Values estimated by a neural network (not first-principles results).

With ML-r2SCAN, we obtain for Ni₃OF₄ (Cc, monoclinic) a formation energy from the elements of -1.92 eV atom⁻¹.